# Estimates from a network trained on simulations (not calculations)

BaBeO2 in P41212 was studied in ML-r2SCAN, where its atomic volume equals 14 Å³/atom. Within ML-r2SCAN, HfMnPd in P4/nmm is found to have a ρ × λ (best axis) of 15 ×10⁻¹⁶ Ω m². MgAlGaPt in I2$_{1}$3 was studied in ML-r2SCAN, where its electrical resistivity times electron MFP equals 20 ×10⁻¹⁶ Ω m². HfCaSi in C222 was studied in ML-r2SCAN, where its Debye characteristic temperature from the first moment of the phonon spectrum equals 347 K.